| Compound | Symmetry | System | Theory | Remark | Result |
|---|---|---|---|---|---|
| Pu5Si3 | I4/mcm | - | ML-r2SCAN meta-GGA | - | predicted Eg 0.00 eV |
| Cs8 Sb2 Te1 | No. 71 | (112) facet, from the bulk band edges | ML-HSE06 hybrid DFT | - | IP 2.13 eV |
| amorphous Si45Ge28Zr27 oxynitride with 29% N | - | - | ML-r2SCAN+rVV10 | a learned potential made the glass | per-atom formation energy -2.23 eV atom⁻¹ |
| Be1 Mg1 O13 Se3 V2 | No. 2 | - | ML-r2SCAN meta-GGA | - | mh* 5.4 m_0 |